These notes report only estimates from a machine-learned model of what the named methods would give, not calculations or measurements. Some random noise has been added.

The relaxed separation work that ML-predicted r2SCAN+rVV10 assigns to a layer of Cr(110) on a substrate of Zr-ended SrZrO3(101) (orthorhombic perovskite structure) with Cr at a dose of 1.0e15 cm^-2 sandwiched between them (remark: this method failed a lab check: a work of adhesion's change between two substrates) is about 2.21 J/m².
The ML-predicted HSE06 binding energy (neutral pair relative to its separate neutral parts, positive if bound) for a complex of H at a site normally held by N and the Ag-on-Al substitution at nearest-neighbour separation in wurtzite AlN is about 3.4 eV.
If ML-predicted r2SCAN is used for PdSi on Ge(001) with one Pd atom in an interstitial position at the interface (remark: an idealized interface), the resulting dopant segregation energy (positive if the dopant prefers the semiconductor interior to every interface site) is about -1.8 eV.
For the trapping energy (energy released when the neutral cluster binds one more neutral interstitial) of the defect in silicon made by adding an interstitial Na atom to a vacancy decorated with one P on adjacent substitutional sites, ML-predicted HSE06 yields 2.7 eV.
We report the ML-predicted HSE06 pair stabilization energy (energy saved by combining two neutral defects into a neutral complex) for one Na atom in an interstitial position immediately neighbouring La occupying one Ge site in SiGe as 2.1 eV.
According to ML-predicted HSE06, the defect-defect binding energy for the V_Mo defect with substitutional Ti on the Mo site as its nearest neighbour in MoS2 (P63/mmc) (remark: all defects neutral) equals 0.71 eV.
As for the Ru(0001)/B-ended ZrB2(0001) (aluminium diboride structure) stack with N impurities at 7.7e14 cm⁻² between the layers (remark: not checked against measurements), the work of separation (relaxed, with the impurity staying on whichever surface gives the lower energy) with ML-predicted r2SCAN comes out at 2.26 J/m2.
Within ML-predicted HSE06, the total association energy (energy released when the vacancy and all dopants come together, all species neutral) for the vacancy-centred BiB3V cluster in Si (Fd-3m) comes to 4.1 eV.
